Surrogate-model predictions

Calculations on the complex formed by a barium-on-magnesium substitution and a carbon-on-magnesium substitution in rock-salt MgO with ML-estimated hybrid DFT (HSE06) yield a binding energy (positive if they attract) (between neutral defects) of 0.89 eV.
Calculations on the complex formed by a carbon-on-silicon antisite defect and a potassium interstitial in 3C-SiC with ML-hybrid DFT (HSE06) yield a binding energy (positive if they attract) (Fermi level at the conduction band's bottom) of 0.41 eV.
With ML-estimated hybrid DFT (HSE06), we obtain for the complex formed by an aluminum-on-titanium substitution and an iron-on-titanium substitution in tetragonal SrTiO3 (space group I4/mcm, tetragonal) a binding energy (positive if they attract) (Al_Ti(-1) + Fe_Ti(-1) → Al_Ti–Fe_Ti(-2)) of -0.1 eV.
With surrogate hybrid DFT (HSE06), we obtain for the complex formed by a substitutional germanium dopant and a substitutional strontium dopant in C (space group Fd-3m, cubic) a binding energy (positive if they attract) (Ge_C(0) + Sr_C(+1) → Ge_C–Sr_C(+1)) of 1.69 eV.
With surrogate hybrid DFT (HSE06), we obtain for the complex formed by an arsenic-on-nitrogen substitution and an indium-on-aluminum substitution in wurtzite AlN (space group P6_3mc, hexagonal) a binding energy (positive if they attract) (As_N(+1) + In_Al(0) → As_N–In_Al(+1)) of 0.05 eV.
With surrogate hybrid DFT (HSE06), we obtain for the complex formed by a silicon vacancy and a fluorine interstitial in α-quartz SiO2 a binding energy (positive if they attract) (v_Si(0) + F_i(+1) → v_Si–F_i(+1)) of 2.89 eV.
With surrogate hybrid DFT (HSE06), we obtain for Ag on Si's site next to Ge on Si's site in diamond cubic Si (space group Fd-3m) a binding energy (positive if they attract) (Fermi level at the conduction band's bottom) of 0.09 eV.
Calculations on the complex formed by a calcium-on-aluminum substitution and a nitrogen interstitial in alpha-Al2O3 with ML-predicted hybrid DFT (HSE06) yield a binding energy (positive if they attract) (Ca_Al(-1) + N_i(+1) → Ca_Al–N_i(0)) of 0.98 eV.
Calculations on the complex formed by a carbon-on-arsenic substitution and a magnesium-on-gallium substitution in zinc-blende GaAs with ML-predicted hybrid DFT (HSE06) yield a binding energy (positive if they attract) (between neutral defects) of -0.15 eV.
Calculations on the complex formed by a germanium-on-hafnium substitution and a manganese-on-zirconium substitution in ordered Hf0.5Zr0.5O2 (space group Pc, monoclinic) (ordered alloy) with ML-predicted hybrid DFT (HSE06) yield a binding energy (positive if they attract) (Ge_Hf(0) + Mn_Zr(0) → Ge_Hf–Mn_Zr(0)) of 0.2 eV.
With ML-predicted hybrid DFT (HSE06), we obtain for the complex formed by a carbon-on-nitrogen substitution and a nickel-on-boron substitution in h-BN a binding energy (positive if they attract) (C_N(-1) + Ni_B(-2) → C_N–Ni_B(-3)) of -1.29 eV.
With surrogate hybrid DFT (HSE06), we obtain for the complex formed by a bromine-on-tellurium substitution and a bromine-on-tellurium substitution in zinc-blende CdTe a binding energy (positive if they attract) (Br_Te(+1) + Br_Te(+1) + 2 e⁻ → Br_Te–Br_Te(0)) of -0.04 eV.